Surrogate-model predictions

ML-r²SCAN with HSE06's shift run on Ge29Si13Se58 glass (at.%) (remark: a learned potential made the glass; this method failed a lab check) finished: predicted Tauc gap = 1.46 eV